tetragonal Ba8Sr23VO32 [P4/mmm, tetragonal], 300 K by ML-r2SCAN → isotopically pure lattice thermal conductivity 3.22 W/(m·K)
Sr0.6Be0.4O1.37N0.15/GaN by ML-r²SCAN with hybrid band edges (remark: a learned potential made the glass; this method failed a lab check) → conduction-edge offset (Sr0.6Be0.4O1.37N0.15 relative to GaN) 1.55 eV
two-layer ZnAsS3 by ML-r²SCAN+rVV10 (remark: this method failed a lab check) → ideal work of separation 0.268 J/m2
monoclinic copper oxysulfate (Cu2O(SO4)) [C2/c, monoclinic], neutral vacant oxygen site (Va_O), at the O-rich extreme by ML-r2SCAN → defect formation enthalpy ΔH_f 2.19 eV
orthorhombic BaIrGa [Pnma, orthorhombic] by ML-r2SCAN → predicted band gap 0.00 eV
largely disordered HfLu in contact with ZrO2 by ML-r2SCAN (remark: a learned potential made the glass) → W_sep (unrelaxed) 5.24 J/m2
monoclinic C8H5ClF2O [P21/c, monoclinic] by ML-HSE06 → predicted band gap 4.17 eV
trigonal Cu2MoO3 [P3, trigonal] by ML-r2SCAN → G 33.2 GPa